Machine-learning estimates, not calculations

crystal; method; remark; result
Cmcm HfSi2(010) on P6/mmm BaAg5(10-10); surrogate r2SCAN+rVV10; -; interface separation energy 2.4 J m-2
P4/mmm CuAu(001) on Pnma Cr3C2(100); surrogate r2SCAN+rVV10; -; interface separation energy 4.1 J m-2
baryte-type BaSO4(100)/Pt3Sn(111) interface; surrogate r2SCAN+rVV10; this method failed a lab check: a work of adhesion's change between two substrates; work of interfacial separation per unit area 0.5 J m-2
ScGe(111) on Cu3Ge(001); surrogate r2SCAN+rVV10; -; interface separation energy 2.1 J m-2
Ag3PS4(100) on monoclinic ZrO2(11-1); surrogate r2SCAN+rVV10; -; interface separation energy 0.6 J m-2
C2 Ni5Ge3(110) on Pm-3m HfRu(100); surrogate r2SCAN+rVV10; -; interface separation energy 4.4 J m-2
PdCoO2(01-12) on Zr2Ni(211); surrogate r2SCAN+rVV10; -; interface separation energy 4.4 J m-2
Cu2HgGeS4(103) on GaAs(110); surrogate r2SCAN+rVV10; -; interface separation energy 0.7 J m-2
SrCN2(01-12) on Si(110); surrogate r2SCAN+rVV10; -; interface separation energy 1.3 J m-2
Fd-3m NdMg2(110) on P6/mmm TaB2(10-11); surrogate r2SCAN+rVV10; -; interface separation energy 2.6 J m-2
Ru7B3(11-20) on V3Si(110); surrogate r2SCAN+rVV10; -; interface separation energy 6.3 J m-2
Ti5Si3(10-10) on ErMg(100); surrogate r2SCAN+rVV10; -; interface separation energy 2.9 J m-2
CuAu3(111) on Sr3V2O8(0001); surrogate r2SCAN+rVV10; this method failed a lab check: work of separation; interface separation energy 0.6 J m-2
Zr5Te6(10-10) on PtSi(011); surrogate r2SCAN+rVV10; -; interface separation energy 1.4 J m-2
ScSi(001) on GaGeTe(0001); surrogate r2SCAN+rVV10; this method failed a lab check: work of separation; interface separation energy 0.5 J m-2
LaS(100) on LiI(110); surrogate r2SCAN+rVV10; this method failed a lab check: work of separation; interface separation energy 0.4 J m-2
Fm-3m Fe3Al(100) on P6422 TaSi2(0001); surrogate r2SCAN+rVV10; -; interface separation energy 4.5 J m-2
Li2ZrF6(10-10) on LiTa3O8(010); surrogate r2SCAN+rVV10; -; interface separation energy 1.1 J m-2
Pm-3n Mo3Ge(100) on Fm-3m SnTe(110); surrogate r2SCAN+rVV10; this method failed a lab check: work of separation; interface separation energy 2.3 J m-2
Pnma BeAl2O4(100) on Pnma BaCO3(100); surrogate r2SCAN+rVV10; -; interface separation energy 1.2 J m-2
Fm-3m SnTe(100) on P42/m PdS(001); surrogate r2SCAN+rVV10; -; interface separation energy 1.1 J m-2
Ti4O5(100) on Fe3C(110); surrogate r2SCAN+rVV10; -; interface separation energy 2.9 J m-2
Sb2Te3(0001) on Zr3GeO8(001); surrogate r2SCAN+rVV10; -; interface separation energy 0.3 J m-2
TiN(100) on MgRh2O4(100); surrogate r2SCAN+rVV10; this method failed a lab check: work of separation; interface separation energy 3.3 J m-2